Approximate values from a learned model for real and hypothetical materials (not simulated directly):

With ML-r2SCAN, we obtain for Ca2Pd6MgP in R-3m a CIE L* of 77.2.
Calculations on tetragonal Ca4Zr3AlAg4Pt in P4/mmm, tetragonal with ML-r2SCAN yield a CIE L* of 78.5.
With ML-r2SCAN, we obtain for LaY3B6RuPt10 in P2/m a CIE L* of 77.4.
Calculations on rhombohedral Ti2Hf3Si in R-3m, rhombohedral with ML-r2SCAN yield a CIE L* of 79.3.
Calculations on orthorhombic Mg4Sc2Ga6SiPd12 in Pbam, orthorhombic with ML-r2SCAN yield a CIE L* of 76.9.
Calculations on FeRhZnIn in Pmmm with ML-r2SCAN yield a CIE L* of 78.1.
With ML-r2SCAN, we obtain for cubic Zr6Rh7Al16 in Fm-3m, cubic a CIE L* of 76.5.
With ML-r2SCAN, we obtain for orthorhombic MnFe2Pd in Ama2, orthorhombic a CIE L* of 80.3.